Estimates for ideal, clean interfaces

crystal; method; remark; work of separation W_sep [J m-2]
HfSi2(021) [Cmcm] on KTaO3(110) [Pm-3m]; ML-predicted r2SCAN+rVV10; this method failed a lab check: work of separation; 1.14
Ag(001) in contact with W-terminated W2B(001); ML-predicted r2SCAN+rVV10; this method has passed no lab check, and failed one on pairs that react; 3.3
LaS(100) [Fm-3m] on HoMg(100) [Pm-3m]; ML-predicted r2SCAN+rVV10; -; 1.25
MoSe2(0001) [P63/mmc] on MgTe(10-10) [P63mc]; ML-predicted r2SCAN+rVV10; -; 0.25
Ta(100) [Im-3m] on ZnSnO3(11-20) [R3c]; ML-predicted r2SCAN+rVV10; this method failed a lab check: work of separation; 3.88
MoSi2(101) [I4/mmm] on ThTe(100) [Pm-3m]; ML-predicted r2SCAN+rVV10; -; 3.59
Tm(10-10) [P63/mmc] on MoP2(010) [Cmc21]; ML-predicted r2SCAN+rVV10; -; 3.47
CdSe(0001)A [P63mc] on Fe2O3(0001) [R-3c]; ML-predicted r2SCAN+rVV10; -; 0.92
SrCaSi(100) [Pnma] on TeO2(101) [P41212]; ML-predicted r2SCAN+rVV10; -; 2.22
In(101) in contact with InTaO4(010); ML-predicted r2SCAN+rVV10; this method failed a lab check: a work of adhesion's change between two substrates; 0.92
ThGe(100) [Fm-3m] on Ti3B4(001) [Immm]; ML-predicted r2SCAN+rVV10; -; 2.14
ZrH2(101) [I4/mmm] on Ni3Sn4(001) [C2/m]; ML-predicted r2SCAN+rVV10; -; 1.91
CoSn2(110) [I4/mcm] on NaI(100) [Fm-3m]; ML-predicted r2SCAN+rVV10; this method failed a lab check: work of separation; 0.31
Y3TaO7(110) [C2221] on Sb2Te3(0001) [R-3m]; ML-predicted r2SCAN+rVV10; -; 0.37
Nb3Pt(100) [Pm-3n] on TbMg(110) [Pm-3m]; ML-predicted r2SCAN+rVV10; -; 2.97
P4/nmm LaOCl(001) on Pnma BaH2(001); ML-predicted r2SCAN+rVV10; -; 0.26